Estimated by a model fitted to DFT

Q: What does ML-predicted HSE06 hybrid DFT give for Al on Hf's site next to a vacancy of Hf in monoclinic HfO2 (space group P21/c) (remark: shallow levels aren't counted)?
A: The E(-3/-1) - E_VBM is 2.05 eV.

Task: estimate the surrogate HSE06 hybrid DFT result for a lithium-for-germanium substitution neighboring vanadium in an interstitial position in α-quartz germanium dioxide (remark: shallow levels aren't counted).
Answer: E(+1/+2) - E_VBM 0.65 eV

Task: estimate the surrogate HSE06 hybrid DFT result for a gold-for-silicon substitution neighboring a sulfur-for-carbon substitution in 4H-silicon carbide (space group No. 186) (remark: shallow levels aren't counted).
Answer: E(-1/0) - E_VBM 2.04 eV

Task: estimate the ML-estimated HSE06 hybrid DFT result for a sodium-for-silicon substitution neighboring carbon in an interstitial position in beta-silicon nitride (space group No. 176) (remark: shallow levels aren't counted).
Answer: E(-3/-2) - E_VBM 3.96 eV

Q: What does estimated HSE06 hybrid DFT give for a calcium-for-gallium substitution neighboring a gallium-site vacancy in beta-gallium oxide (remark: shallow levels aren't counted)?
A: The E(-1/0) - E_VBM is 1.88 eV.

Task: estimate the surrogate HSE06 hybrid DFT result for a strontium-for-aluminum substitution neighboring iron in an interstitial position in aluminum arsenide (remark: shallow levels aren't counted).
Answer: E(-1/0) - E_VBM 1.48 eV

Task: estimate the ML-estimated HSE06 hybrid DFT result for chromium in an interstitial position neighboring chromium in an interstitial position in corundum (alumina) (remark: shallow levels aren't counted).
Answer: E(+1/+2) - E_VBM 4.53 eV

Q: What does ML-HSE06 hybrid DFT give for an aluminum-for-zirconium substitution neighboring a barium-for-zirconium substitution in monoclinic zirconia (space group No. 14) (remark: shallow levels aren't counted)?
A: The E(-3/-1) - E_VBM is 2.25 eV.